Calculated results with some random noise added

With approximate DFT-r2SCAN, we obtain for interstitial indium (In(i)) diffusion in SrTiO3 (strontium titanium trioxide) in I4/mcm, #140 (tetragonal, triply positive) a three-dimensional migration energy of 0.13 eV.
Calculations on interstitial carbon (C(i)) diffusion in Al2O3 (aluminum(III) oxide) in R-3c, #167 (corundum, doubly negative) with approximate DFT-HSE06 yield a three-dimensional migration energy of 2.63 eV.
With approximate DFT-r2SCAN, we obtain for interstitial sulfur (S(i)) diffusion in SiC (carborundum) in F-43m, #216 (3C, doubly positive) a three-dimensional migration energy of 2.22 eV.
Calculations on interstitial phosphorus (P(i)) diffusion in GeO2 (germanium(IV) oxide) in P3121, #152 (α-quartz, singly negative) with approximate DFT-r2SCAN (remark: In r2SCAN a form with the displaced host atom further from the guest, or the host further rearranged, lies up to 0.3 eV below the lowest compact form) yield a three-dimensional migration energy of 2.63 eV.
Calculations on Sn migration by the interstitial mechanism in Ge in Fd-3m (diamond-cubic, charge 0) with approximate DFT-r2SCAN (remark: The lowest form's or the saddle's largest moves, in the smaller cell and then in HSE06, add up to over 0.8 Å, so HSE06's value is less sure) yield a three-dimensional migration energy of 0.82 eV.
With approximate DFT-HSE06, we obtain for interstitial copper (Cu(i)) diffusion in HfZrO4 (hafnium zirconate) in Pc, #7 (ordered ferroelectric, singly positive) an energy barrier for migration along [1 0 0] of 0.65 eV.